# Values estimated by a neural network

Q: What does ML-DFT-PBEsol give for CaMg6Ga2 (space group #12)?
A: The estimated energy gap is 0.0 eV.

Q: What does ML-DFT-r2SCAN give for Sr5Y (space group #65)?
A: The estimated energy gap is 0.0 eV.